ML-DFT-r2SCAN gives a Re contact on Si (001), with Sb segregated at the interface an interface energy of 1.15 J/m².
ML-DFT-r2SCAN gives amorphous Sc73Al27 oxynitride with 10% N (remark: a learned potential made the glass) a static dielectric constant of 17.6.
ML-DFT-r2SCAN predicts that BaC2O4 (space group #14) has an electronic permittivity of 2.73.
ML-DFT-r2SCAN gives amorphous Al68Sc32 oxide (remark: a learned potential made the glass) a static dielectric constant of 11.9.
ML-DFT-PBEsol predicts that AlTi4C3 (space group #194) has a phonon-limited resistivity at 300 K of 21.4 μΩ cm.
ML-DFT-r2SCAN gives the GaIr(211) surface (space group #221) a work function of 4.80 eV.
ML-DFT-HSE06 gives a substitutional C impurity at the As site (C_As) in Ba2SrAs4 (space group #43) (remark: further charges may be stable) a transition level above valence band (0/-1) of 1.10 eV.
ML-DFT-r2SCAN predicts that Ca4PdAg2 (space group #166) has an estimated band gap of 0.00 eV.